These calculated values have been blurred a little, so none is exact

{"formula": "wurtzite GaN", "case": "Ga vacancy beside Mg at a Ga site", "xc": "approximate HSE06", "remark": "Mg_Ga–v_Ga can rearrange into a lower defect", "binding energy (positive if they attract) (Mg_Ga(-1) + v_Ga(0) → Mg_Ga–v_Ga(-1)) [eV]": 0.6}
{"formula": "4H-SiC", "case": "vacancy left by a missing C atom with substitutional F on the C site as its nearest neighbour", "xc": "approximate HSE06", "binding energy for E_F pinned at the valence band's top [eV]": -1.94}
{"formula": "monoclinic HfO2", "sg": "P21/c", "case": "S on O's site next to interstitial O", "xc": "approximate HSE06", "remark": "S_O–O_i(+4) has rearranged away from the named sites", "complex binding energy, S_O(+4) + O_i(0) → S_O–O_i(+4) [eV]": 3.55}
{"formula": "beta-Ga2O3", "case": "Hf occupying one Ga site with Fe at a site normally held by Ga as its nearest neighbour", "xc": "approximate HSE06", "binding energy (positive if they attract) (Fermi level at the conduction band's bottom) [eV]": 0.29}
{"formula": "wurtzite AlN", "sg": "P63mc", "case": "Li on Al's site next to a vacancy of N", "xc": "approximate HSE06", "binding energy for Li_Al(-2) + v_N(0) → Li_Al–v_N(-2) [eV]": 0.91}
{"formula": "HfZrO4", "sg": "Pc", "case": "tantalum atom occupying a hafnium site next to an Y_Hf substitution, an ordered alloy", "xc": "approximate HSE06", "complex binding energy for total charge -1 [eV]": -0.08}
{"formula": "α-Ge", "case": "vacancy on the Ge site beside a S_Ge substitution", "xc": "approximate HSE06", "energy lowering upon pairing, S_Ge(+2) + v_Ge(-1) → S_Ge–v_Ge(+1) [eV]": 1.9}
{"formula": "orthorhombic Si2N2O", "case": "vacancy on the N site beside a C atom occupying a N site", "xc": "approximate HSE06", "remark": "C_N–v_N can rearrange into a lower defect; v_N can rearrange into a lower defect", "pair binding energy for a Fermi level at the conduction band's bottom [eV]": -0.96}
{"formula": "theta-Al2O3", "case": "first-neighbour pair formed by F on the O sublattice and the Hf-on-Al substitution", "xc": "approximate HSE06", "pair binding energy (F_O(+1) + Hf_Al(+1) → F_O–Hf_Al(+2)) [eV]": -1.19}
{"formula": "ZrSiO4", "sg": "I41/amd", "case": "N on O's site next to N on O's site", "xc": "approximate HSE06", "remark": "N_O–N_O(+4) may not be converged; the host may rearrange around N_O–N_O(+4)", "fixed-charge binding energy for N_O(+2) + N_O(+2) → N_O–N_O(+4) [eV]": 3}
{"formula": "zinc-blende GaAs", "case": "complex of a Si atom occupying a Ga site and substitutional Te on the As sublattice", "xc": "approximate HSE06", "binding energy evaluated at the valence band's top [eV]": -0.14}
{"formula": "InGaZnO4", "sg": "P2/m", "case": "vacancy of Zn next to a vacancy of Zn, an ordered alloy", "xc": "approximate HSE06", "remark": "v_Zn–v_Zn(0) can rearrange into a lower defect; v_Zn–v_Zn can rearrange into a lower defect; the host may rearrange around v_Zn(0)", "binding energy for all-neutral constituents [eV]": 1.51}